Predictions of a model fitted to DFT:

Formula  Space group  Theory  Result
monoclinic CaY2GeS6  C2/m  ML-r²SCAN  ε∞ (r2SCAN) 5.6
silver (111)/beryllium aluminate (101) interface  -  ML-r2SCAN+rVV10 with HSE06 band edges  Ec − EF at the interface 4.8 eV